Surrogate-model predictions

ML-estimated r2SCAN+rVV10 run on Fm-3m Ca(100)/I4_1/amd ZrSiO4(110) interface (remark: this method failed a lab check: work of separation) finished: work of separation = 1.18 J/m²
ML-estimated r2SCAN+rVV10 run on Fm-3m La(100)/Cmcm VB(010) interface finished: work of separation = 2.85 J/m²
ML-estimated r2SCAN+rVV10 run on Zn(0001) on Si-ended V3Si(111) (A15 structure) (remark: this method has passed no lab check, and failed one on pairs that react) finished: work of separation = 2.46 J/m²
ML-estimated r2SCAN+rVV10 run on R-3m Sb(0001)/P4/nmm CaHCl(001) interface (remark: this method failed a lab check: work of separation) finished: work of separation = 0.23 J/m²
ML-estimated r2SCAN+rVV10 run on C2/m CoGe(001)/F-43m InP(100) interface (remark: this method failed a lab check: work of separation) finished: work of separation = 2.41 J/m²
ML-estimated r2SCAN+rVV10 run on Pnma SrHfO3(010)/P4/nmm NdOCl(001) interface finished: work of separation = 0.73 J/m²
ML-estimated r2SCAN+rVV10 run on P4/mmm MnAl(201)/Im-3m Ta(100) interface finished: work of separation = 3.87 J/m²
ML-estimated r2SCAN+rVV10 run on Fm-3m LaS(100)/I4/m Nb4N5(100) interface finished: work of separation = 1.92 J/m²
ML-estimated r2SCAN+rVV10 run on Fm-3m NdTe(100)/Fd-3m LaRh2(111) interface finished: work of separation = 1.87 J/m²
ML-estimated r2SCAN+rVV10 run on P-6m2 MoC(10-10)/I-42d AgInSe2(110) interface (remark: this method failed a lab check: work of separation) finished: work of separation = 1.25 J/m²
ML-estimated r2SCAN+rVV10 run on I4/mmm TiH2(101) on R-3 ScCl3(0001) (remark: this method failed a lab check: work of separation) finished: work of separation = 0.25 J/m²
ML-estimated r2SCAN+rVV10 run on Co(0001) on B-ended MgB2(0001) (aluminium diboride structure) (remark: this method has passed no lab check, and failed one on pairs that react) finished: work of separation = 5.24 J/m²
ML-estimated r2SCAN+rVV10 run on F-43m ScPdSb(100)/P2_12_12_1 BeO2H2(001) interface finished: work of separation = 0.97 J/m²
ML-estimated r2SCAN+rVV10 run on R-3 ZnTiO3(0001) on Pnma GdAlO3(110) finished: work of separation = 1.87 J/m²
ML-estimated r2SCAN+rVV10 run on P4/mmm PdHg(101)/Pm-3n Mo3Si(100) interface finished: work of separation = 2.84 J/m²
ML-estimated r2SCAN+rVV10 run on Pm-3m Sc3InN(111)/Fm-3m CoSi2(111) interface finished: work of separation = 3.3 J/m²
ML-estimated r2SCAN+rVV10 run on LaPO4(010) covered by Ce(111) (remark: this method failed a lab check: a work of adhesion's change between two substrates) finished: work of separation = 0.99 J/m²
ML-estimated r2SCAN+rVV10 run on P6_3/mmc Ho(0001)/C2/m NbSb2(10-1) interface finished: work of separation = 2.51 J/m²
ML-estimated r2SCAN+rVV10 run on Fm-3m Al(100) on Pm-3m ThRh3(111) finished: work of separation = 3.77 J/m²
ML-estimated r2SCAN+rVV10 run on Fd-3m LaNi2(110)/P6/mmm TaB2(0001) interface finished: work of separation = 4.29 J/m²
ML-estimated r2SCAN+rVV10 run on CaTiO3(100) covered by Al(111) (remark: this method failed a lab check: a work of adhesion's change between two substrates) finished: work of separation = 1.05 J/m²
ML-estimated r2SCAN+rVV10 run on Pnma TiB(001) on F-43m CdTe(110) (remark: this method failed a lab check: work of separation) finished: work of separation = 1.66 J/m²
ML-estimated r2SCAN+rVV10 run on I-42d CdGeAs2(100) on R-3m CuRhO2(10-11) finished: work of separation = 1.88 J/m²
ML-estimated r2SCAN+rVV10 run on Cmcm InVO4(010)/P6_3mc ZnO(0001)A interface finished: work of separation = 1.78 J/m²